Output of a DFT surrogate for materials that may not exist:

formula	space group	functional	result
SrCo2As2O8	P-1	ML-r²SCAN+U	E(next same-spin CB) − E(lowest CB) 0.43 eV
RbPuO(PO4)	No. 6	ML-r²SCAN shifted to the HSE06 gap	long-wavelength limit of the optical refractive index n∞ 1.73
YAg6Te15Se	No. 139	ML-DFT (r2SCAN)	minimum Drude plasma frequency over polarization directions 2.32 eV
Ce2TeF4	No. 166	ML-r²SCAN+U shifted to the HSE06 gap	RI at 589 nm 2.11